{"formula": "SrGa2Se4", "sg": "I422", "xc": "ML-r²SCAN+rVV10", "bulk elastic modulus [GPa]": 36.2}
{"formula": "BiRb2SbF8", "sg": "P2_1, #4", "xc": "ML-DFT-r2SCAN", "estimated energy gap [eV]": 4.79}
{"formula": "SnMgP2O7", "sg": "P-1, #2", "xc": "ML-DFT-r2SCAN", "remark": "without LO-TO splitting", "ω_max(Γ) [cm⁻¹]": 1201}
{"formula": "C7H5Br2NO", "sg": "P212121", "xc": "ML-r²SCAN+rVV10, without spin-orbit coupling, over all directions", "electron effective mass [m_0]": 5.7}
{"formula": "cadmium(II) telluride (CdTe)", "sg": "P6_422, #181", "case": "Sr-on-Cd substitution", "xc": "ML-r²SCAN+rVV10 with HSE06 band edges", "remark": "further charges may be stable", "charge-state transition level (0/−) referenced to the VBM [eV]": 1.38}
{"formula": "HfPd2S6", "sg": "C2/m", "xc": "ML-DFT-HSE06", "optical dielectric constant": 11.1}
{"formula": "(20-1)-oriented Al2FeLa3O9 surface", "sg": "C2/m, #12", "xc": "ML-r²SCAN+U", "ionization energy [eV]": 5.30}
{"formula": "cubic nickel disilicide (111) on top of orthorhombic calcium hydride (100)", "xc": "ML-r²SCAN+rVV10", "remark": "this method failed a lab check", "work of separation (WoS) [J/m2]": 1.36}
{"formula": "MgSeO4", "sg": "Cmce", "xc": "ML-DFT-HSE06", "estimated energy gap [eV]": 5.37}
{"formula": "Sn4PTe2Se", "sg": "P2/m, #10", "xc": "ML-r²SCAN+rVV10", "plasma frequency ω_p [eV]": 4.30}
{"formula": "Tb4Er28Si21Sn3", "sg": "Pc, #7", "xc": "ML-DFT (LDA)", "remark": "4f levels left out", "estimated energy gap [eV]": 0.00}
{"formula": "boron fluoride oxide (BOF)", "sg": "Pnma, #62", "case": "(013)-oriented surface", "xc": "ML-DFT-r2SCAN", "ionization energy [eV]": 9.43}
{"formula": "SnCa3SrO6", "sg": "P2_1/c, #14", "xc": "ML-DFT-r2SCAN", "optical dielectric constant": 3.59}
{"formula": "amorphous Si58Fe36P6 oxide", "xc": "ML-r²SCAN+rVV10", "remark": "a learned potential made the glass", "energy of formation from the elements [eV per atom]": -2.69}
{"formula": "bilayer Ta2AlSe2", "xc": "ML-r²SCAN+rVV10", "remark": "this method failed a lab check", "reversible work of separation per unit interface area [J/m2]": 0.375}
{"formula": "VTaLi2O6", "sg": "R3, #146", "case": "paired V-on-Ta and Ta-on-V antisites, charge: 0", "xc": "ML-DFT-r2SCAN", "formation energy of a close antisite pair [eV]": 0.37}
{"formula": "magnesium scandium sulfide (MgSc2S4)", "sg": "Cmcm, #63", "xc": "ML-DFT-HSE06", "optical dielectric constant": 6.33}
{"formula": "HgNi2Eu2", "sg": "Cmmm, #65", "xc": "ML-DFT-r2SCAN", "plasma frequency ω_p [eV]": 3.23}
{"formula": "C7H8N2O", "sg": "P2_1, #4", "xc": "ML-r²SCAN+rVV10", "bulk elastic modulus [GPa]": 13.7}
{"formula": "InxAl1−xP (x = 0.25)/In0.3125Al0.5Ga0.1875P heterostructure on InP(001)", "xc": "ML-HSE06 + SOC", "remark": "this method failed a lab check", "conduction-band edge of the second layer above that of the first layer [eV]": 0.08}
{"formula": "WNi2O6", "sg": "C2/c, #15", "xc": "ML-r²SCAN+U", "remark": "without LO-TO splitting", "ω_max(Γ) [cm⁻¹]": 929}
{"formula": "Pt7Cu/zinc oxide (000-1) Schottky junction", "xc": "ML-DFT-r2SCAN", "interfacial energy γ [J/m2]": 1.48}
{"formula": "amorphous Ge28As44Sb5Te23", "xc": "ML-DFT-r2SCAN", "remark": "a learned potential made the glass", "static dielectric constant ε_0": 23.0}
{"formula": "tribasic magnesium phosphate (Mg3(PO4)2)", "sg": "P-1, #2", "xc": "ML-DFT-r2SCAN", "electron effective mass [m_0]": 0.49}